# Learned estimates of DFT results (not calculations)

Calculations on the neutral Va_Co defect in AuCo₃GaSc₂La [#38] (cobalt chemical potential at its upper limit) with ML-r²SCAN yield a defect formation enthalpy ΔHf of 0.48 eV.

Calculations on the Sn₅P₂ (100) surface [#15] with ML-RPBE yield a DFT-RPBE adsorption energy E_ads of H of 0.34 eV.

With ML-r2SCAN+rVV10, we obtain for the HfIn₂O₅ (10-12) surface [#164] an E_surf of 0.99 J m-2.

With ML-r²SCAN, we obtain for RhRu₂NiC [#123] a ħω_p of 4.92 eV.